Estimates, from a fitted model

For each compound: ML-estimated lattice component of the thermal conductivity [W/(m K)]; ML-estimated formation energy [eV/atom]; ML-estimated thermal expansion coefficient [10⁻⁶/K]; ML-estimated average atomic volume [Å³]
FeBi2Te = 1.33 -0.09 16 27.3
Cu2SiO4 = 10.1 -1.79 9 10.56
TeAlTb2 = 3.71 -1.06 12 26.9
Sr0.94Fe4Bi12.06Se0.02 = 0.89 -0.02 18 25.9
Ag0.94InZn0.06Se2 = 0.450 -0.47 5.5 27.0
SrAg2Te2 = 0.61 -0.83 18 28.4
Ru1.35Ni1.65P = 4.71 -0.47 11 11.79
Yb5Ga2As6 (Pbam) = 2.93 -1.08 13 23.1
PbSe0.42S0.58 = 1.34 -0.50 20 27.2
SrEuAs2 = 1.60 -1.29 16 28.7
RuFe0.01Sb2Te0.99 = 2.12 -0.30 10 24.2
BiCoOS = 3.90 -0.77 13 16.67
KPRu = 4.60 -0.60 24 23.9
DyAg0.6O0.4Sb2 = 1.27 -1.02 15 23.6
SrTm2Te4 = 1.76 -1.66 13 33.2
FeSnCl = 2.62 -0.55 20 19.93
AlZnSn = 3.41 -0.04 19 20.3
SPdGe = 10.3 -0.53 10 17.22
LuAu0.95Ag0.05Sn = 6.1 -0.81 12 23.6
Rb0.1305V0.7395CoSb = 3.98 -0.29 12 17.41
TiTeS = 3.72 -1.13 16 23.0
Ca3InSb3 = 1.11 -0.91 16 30.3
La10H13Br = 4.21 -0.75 13 18.34
Ba3GaSb3 = 0.81 -1.03 16 37.5